These calculated values have been blurred a little, so none is exact

Crystal; Space group; System; Method; Result
4H-carborundum; -; O–C defect pair (O_i–C_i); approximate hybrid DFT (HSE06); binding energy E_b for neutral pair from neutral constituents (positive means attraction) 2.44 eV
ordered Hf0.5Zr0.5O2; Pc; Y–Ti defect pair (YZr–TiHf), chemically ordered alloy; approximate hybrid DFT (HSE06); binding energy E_b for Ti_Hf′′ + Y_Zr′ ⇌ (Ti_Hf-Y_Zr)′′′ (positive means attraction) -0.55 eV